Estimated by a model fitted to DFT

| compound | symmetry | system | functional | migration barrier [eV] |
|---|---|---|---|---|
| orthorhombic YF<sub>3</sub> | - | interstitial Sb diffusion, 1+ charge state | estimated r²SCAN | 0.91 |
| MgO | - | interstitial Mn diffusion, neutral charge state | ML-r²SCAN | 0.25 |
| CdTe | - | Cd-vacancy-assisted migration of Cd-site Ge, neutral charge state | estimated r²SCAN | 1.74 |
| rhombohedral LaAlO<sub>3</sub> | - | interstitial Ta diffusion, 5+ charge state | ML-r²SCAN | 3.57 |
| Al2O3 | R-3c | Ta migration by the interstitial mechanism, corundum, charge +3 | ML-r²SCAN | 3.46 |
| zircon-type ZrSiO<sub>4</sub> | - | interstitial C diffusion, 2+ charge state | surrogate HSE06 | 1.81 |
| hexagonal BN | - | interstitial Y diffusion, 1+ charge state | ML-estimated r²SCAN | 0.36 |
| bixbyite Y<sub>2</sub>O<sub>3</sub> | - | interstitial Cl diffusion, 1- charge state | ML-estimated r²SCAN | 1.66 |
| 3C-SiC | - | Si-vacancy-assisted migration of Si-site Cd, 1+ charge state | ML-predicted r²SCAN | 4.96 |
| ordered ferroelectric HfZrO<sub>4</sub> | - | interstitial Fe diffusion, 2+ charge state | ML-predicted r²SCAN | 2.17 |
| C | Fd-3m | Cr migration by the interstitial mechanism, diamond-cubic, charge 0 | ML-r²SCAN | 2.79 |
| Si | - | interstitial Bi diffusion, 3+ charge state | estimated r²SCAN | 1.49 |